Machine-learning estimates, not calculations

Crystal, Theory, Remark, Work of separation [J/m2]
P4/nmm ZrSiS(001) on Pm-3m Sr3SnO(110), ML-predicted r2SCAN+rVV10, -, 0.9
Pm-3m NdB6(111) on P63/mmc K3Sb(0001), ML-predicted r2SCAN+rVV10, this method failed a lab check: work of separation, 0.8